Properties predicted by machine learning for real and hypothetical materials (not first-principles results):

GePoO<sub>4</sub> (I4<sub>1</sub>/a) | ML-HSE06 | predicted band-gap energy: 4.18 eV
strontium aluminate (SrAl<sub>2</sub>O<sub>4</sub>) (Ama2) | ML-HSE06 | predicted band-gap energy: 5.83 eV
Ni<sub>2</sub>Ge<sub>3</sub>Se<sub>2</sub>O<sub>6</sub> (Pm) | ML-HSE06 | predicted band-gap energy: 1.75 eV
C7H3BaNO4 (C2/c) | ML-HSE06 | predicted band-gap energy: 4.32 eV
Zr<sub>3</sub>IrS (Cmcm) | ML-HSE06 | predicted band-gap energy: 0.00 eV
Ca<sub>3</sub>Zr<sub>3</sub>InN<sub>7</sub> (R-3) | ML-HSE06 | predicted band-gap energy: 2.24 eV
ordered Zr<sub>0.75</sub>Ti<sub>0.25</sub>C<sub>2</sub>N<sub>4</sub> (Pn-3m) | ML-HSE06 | predicted band-gap energy: 2.99 eV
Y<sub>3</sub>CoNi<sub>2</sub>Al<sub>3</sub> (P-62m) | ML-HSE06 | predicted band-gap energy: 0.00 eV
6H hexagonal perovskite Ba<sub>3</sub>Cr<sub>2</sub>MoO<sub>9</sub> | ML-HSE06 | predicted band-gap energy: 2.62 eV
ZrRhB<sub>4</sub> (Pbam) | ML-HSE06 | predicted band-gap energy: 0.00 eV
AlMn11O36Pt11Y (P1) | ML-HSE06 | predicted band-gap energy: 1.57 eV
SrCa<sub>2</sub>Al<sub>3</sub>Ga<sub>3</sub>Se<sub>12</sub> (P-1) | ML-HSE06 | predicted band-gap energy: 3.02 eV
CeFe(AsO4)2 (P-3) | ML-HSE06 | predicted band-gap energy: 3.00 eV
TiP<sub>2</sub>Se<sub>6</sub> (R3) | ML-G0W0 with spin-orbit coupling | predicted band-gap energy: 1.97 eV
BiNbSe2 (R-3m) | ML-HSE06 | predicted band-gap energy: 0.00 eV
AgThPTe (P4/nmm) | ML-HSE06 | predicted band-gap energy: 0.52 eV
CsK<sub>3</sub>Ac<sub>3</sub>Si<sub>3</sub>AuSe<sub>15</sub> (P2<sub>1</sub>/m) | ML-HSE06 | predicted band-gap energy: 1.87 eV
CaSr3Ti4O12 (R3) | ML-HSE06 | predicted band-gap energy: 3.72 eV
Ti2RuO6 (P-31m) | ML-DD-r2SCANH with spin-orbit coupling | predicted band-gap energy: 1.12 eV
Sr9Mg3S4O8 (P3m1) | ML-GW (G0W0 from HSE06) | predicted band-gap energy: 5.12 eV
Ag<sub>2</sub>MgTeSe<sub>4</sub> (Imma) | ML-HSE06 | predicted band-gap energy: 0.00 eV
C6H7ClO3 (Pnma) | ML-HSE06 | predicted band-gap energy: 4.33 eV
GeTaF<sub>7</sub> (P2<sub>1</sub>) | ML-HSE06 | predicted band-gap energy: 5.86 eV
CaPrNiAlO<sub>6</sub> (R3) | ML-HSE06 (remark: 4f levels left out) | predicted band-gap energy: 2.27 eV
strontium orthosilicate (Sr<sub>2</sub>SiO<sub>4</sub>) (P-3m1) | ML-HSE06 | predicted band-gap energy: 5.13 eV
Sm<sub>2</sub>OSeF<sub>2</sub> (P6<sub>3</sub>/m) | ML-HSE06 (remark: 4f levels left out) | predicted band-gap energy: 3.84 eV
Sb<sub>2</sub>MnS<sub>2</sub>Te<sub>2</sub> (R3m) | ML-HSE06 | predicted band-gap energy: 0.99 eV
SnSiTe3 (P-31m) | ML-HSE06 | predicted band-gap energy: 0.00 eV
Zn<sub>2</sub>Co<sub>2</sub>Ge<sub>4</sub>Se<sub>3</sub>S<sub>2</sub> (P1) | ML-G0W0 with spin-orbit coupling | predicted band-gap energy: 1.00 eV
ordered GeTe<sub>0.2</sub>S<sub>0.8</sub> (C2/m) | ML-HSE06 | predicted band-gap energy: 0.10 eV
Ca<sub>3</sub>La<sub>2</sub>Mg<sub>3</sub>H<sub>18</sub> (P-1) | ML-HSE06 | predicted band-gap energy: 3.20 eV
CuHg2AlBi4 (I-4) | an ML model of an optimally tuned hybrid with spin-orbit coupling | predicted band-gap energy: 0.00 eV